These calculated values have been blurred a little, so none is exact.

For the energy relative to the main interface site (in place of As, in the interior of In0.5Al0.5As) for Sb replacing As or P at the interface of In₀.₅Al₀.₅As grown on InP(001) (1.43×10¹⁴ per cm²), the approximate r2SCAN meta-GGA value is 0.10 eV.
With approximate r2SCAN meta-GGA, the energy relative to the main interface site (in place of As, in the first atomic layer of GaAs) for Sb in place of As at the interface of AlAs on GaAs(001) (1.56×10¹⁴ per cm²) is 0.17 eV.
According to approximate HSE06 hybrid DFT, the energy relative to the main interface site (in place of Al, in the interior of In0.5Al0.5As) for Mn replacing Al or In at the interface of In₀.₅Al₀.₅As grown on InP(001) (1.43×10¹⁴ per cm²) equals about -0.09 eV.
Applied to Be in place of Al or Ga at the interface of AlAs on GaAs(001) (1.56×10¹⁴ per cm²), approximate r2SCAN meta-GGA gives the energy relative to the main interface site (in place of Ga, in the interior of GaAs) as about -0.1 eV.
